Estimated by a model fitted to DFT

orthorhombic BaSiO₃(001) grown on tetragonal ZnF₂(101) / ML-predicted r2SCAN+rVV10 / work of interfacial separation 1.1 J/m2
cubic TiRu(100) grown on hexagonal Mg(101̄0) / ML-predicted r2SCAN+rVV10 / work of interfacial separation 3.5 J/m2
delafossite PtCoO₂(011̄2) grown on hexagonal CrSi₂(101̄0) / ML-predicted r2SCAN+rVV10 (remark: this method failed a lab check: work of separation) / work of interfacial separation 2.8 J/m2
TiO₂(112) [I4₁/amd] grown on cubic MnSe(100) / ML-predicted r2SCAN+rVV10 / work of interfacial separation 1 J/m2
cubic LaPd₃(111) grown on hexagonal BN(0001) / ML-predicted r2SCAN+rVV10 (remark: this method failed a lab check: work of separation) / work of interfacial separation 0.6 J/m2
cubic SrTl(100) grown on trigonal Ti₂O(011̄1) / ML-predicted r2SCAN+rVV10 / work of interfacial separation 1.9 J/m2
tetragonal Ni₃P(110) grown on cubic CoAl(111) / ML-predicted r2SCAN+rVV10 / work of interfacial separation 3.7 J/m2
CsCl-type YbIn(110) grown on fcc Ni(110) / ML-predicted r2SCAN+rVV10 / work of interfacial separation 3 J/m2